Estimated by a model fitted to DFT

Q: What does ML-r²SCAN+rVV10 give for a NbPd3 (001)/LaGa2 (10-12) junction?
A: The separation work is 2.83 J m⁻².